Na3InB4O9 [P21/m], at 300 K by ML-r2SCAN meta-GGA => LTC along the c-axis 2.44 W m-1 K-1
tetragonal YBeBO4 [I-4, tetragonal], T = 300 K by ML-r2SCAN meta-GGA => LTC along the c-axis 9.9 W m-1 K-1
Zn2Ge7O16 [P-4b2], at 300 K by ML-r2SCAN meta-GGA => LTC along the c-axis 7.8 W m-1 K-1
rhombohedral Li9Nb3Al2N10 [R-3m, rhombohedral], T = 300 K by ML-r2SCAN meta-GGA => LTC along the c-axis 5.8 W m-1 K-1
BeAlGeO4(OH) [P21/c], at 300 K by ML-r2SCAN meta-GGA => LTC along the c-axis 17.7 W m-1 K-1
tetragonal AgCuAl2Te4 [I-4, tetragonal], T = 300 K by ML-r2SCAN+rVV10 => LTC along the c-axis 3.6 W m-1 K-1
hexagonal Y3GaTe3As2 [P63/mmc, hexagonal], T = 300 K by ML-r2SCAN+rVV10 => LTC along the c-axis 1.66 W m-1 K-1
B2SeS [P-3m1], at 300 K by ML-r2SCAN+rVV10 => LTC along the c-axis 3.12 W m-1 K-1
orthorhombic LaGd8Fe4Bi3O24 [Imm2, orthorhombic], T = 300 K by ML-r2SCAN+U => LTC along the c-axis 1.82 W m-1 K-1
orthorhombic LaZn3As3 [Ama2, orthorhombic], T = 300 K by ML-r2SCAN meta-GGA => LTC along the c-axis 1.58 W m-1 K-1
trigonal Ca3Mg2Cu2As4 [P-3m1, trigonal], T = 300 K by ML-r2SCAN meta-GGA => LTC along the c-axis 2.62 W m-1 K-1
orthorhombic KMgPO4 [Pna21, orthorhombic], T = 300 K by ML-r2SCAN+U => LTC along the c-axis 0.93 W m-1 K-1